Estimated by a model fitted to DFT

Formula	Symmetry	System	Functional	Remark	Result
alpha-quartz SiO2	P3221	As on O's site next to interstitial Cu	surrogate HSE06 hybrid DFT	shallow levels aren't counted	(4+/3+) charge transition level above the VBM 0.12 eV
Si	-	P(Si)–Li(i)	ML-HSE06 hybrid DFT	shallow levels aren't counted	(2+/0) charge transition level below the CBM 0.27 eV
zircon (ZrSiO4)	-	Be(Si)–Ta(Zr)	ML-predicted HSE06 hybrid DFT	shallow levels aren't counted	(1+/0) charge transition level above the VBM 1.06 eV
AlN	-	Si(Al)–Cr(i)	ML-HSE06 hybrid DFT	-	E_b (positive means attraction) for (Si(Al)–Cr(i))^0 from Si(Al)^1+ + Cr(i)^1- 1.17 eV